{"compound": "PtHfGe", "space_group": "I4/mmm", "system": "Pt and Ge on each other's sites, charge: 0", "method": "ML-r2SCAN meta-GGA", "energy required to interchange two atoms on nearby lattice sites [eV]": 2.10}
{"compound": "Lu4Po7PdO21", "space_group": "P-1", "method": "ML-r2SCANh", "predicted energy band gap [eV]": 2.67}
{"compound": "Hg0.375Cd0.625Se/In0.375Al0.5Ga0.125As grown on GaSb(001)", "method": "ML-HSE06 + spin-orbit coupling", "remark": "this method failed a lab check", "valence band step from the second layer to the first layer [eV]": -0.44}
{"compound": "VTe2 (10-1)", "space_group": "C2/m", "method": "ML-r2SCAN+D4", "vacuum work function [eV]": 5.10}
{"compound": "Sc5Si2Sb (111)", "space_group": "I4/mcm", "method": "ML-r2SCAN meta-GGA", "r²SCAN adsorption energy of H [eV]": -1.24}
{"compound": "Sn10In5Al5La2Ca2", "space_group": "F-43m", "method": "ML-r2SCAN meta-GGA", "modulus of rigidity (G) [GPa]": 23.7}
{"compound": "a-Mg0.6Ta0.4O1.6 in contact with MoSe2 monolayer", "method": "ML-r2SCAN with hybrid band edges", "remark": "a learned potential made the glass; this method failed a lab check", "electron barrier height [eV]": 2.11}
{"compound": "amorphous SiO2/HfO2 with an oxide layer of 50% Li and 50% Zr", "method": "ML-r2SCAN meta-GGA", "remark": "a learned potential made the glass; this method failed a lab check; the HfO2 is largely crystalline", "ΔVt [V]": -0.561}